Crystal & Symmetry & Method & Transverse sound speed [km/s] \\
\hline
Pr3NbPd2Pt3 & P-62m & ML-r2SCAN & 1.80 \\